# Values estimated by a neural network for real and hypothetical materials

* BaAlGe4N7 (P63mc): ML-r2SCAN energy of formation -0.58 eV/atom
* Rh (Fm-3m), dilute Ga solute: ML-r2SCAN heat of solution from its element -1.23 eV
* ZnTaZr<sub>2</sub> (Pmmm, No. 47): ML-r2SCAN energy of formation -0.06 eV/atom
* Ti<sub>5</sub>Mg<sub>2</sub>N<sub>7</sub> (C2/m, No. 12), (010) face: ML-RPBE adsorption energy of O by RPBE 0.01 eV
* Pm-3m BaSnO3(110) on Cmcm Ta3N5(001): ML-r²SCAN+rVV10 (remark: this method failed a lab check) work of separation 1.84 J/m²
* solid solution of oxygen in copper at a temperature of 650 K: ML-r2SCAN free energy of segregation to grain boundaries -0.83 eV
* Ag(001) in contact with MgF<sub>2</sub>(101): ML-r²SCAN+rVV10 with HSE06 band edges electron barrier 2.90 eV
* Ru(0001) in contact with SrO-terminated SrTiO<sub>3</sub>(001): ML-r²SCAN+rVV10 with HSE06 band edges electron barrier 1.31 eV